Calculated results with some random noise added

approximate HSE06 run on ferroelectric orthorhombic HfO2, N-for-O substitution adjacent to a La-for-Hf substitution finished: association energy for (La_{Hf}-N_{O})′′ from La_{Hf}′ + N_{O}′ (positive means attraction) = -0.06 eV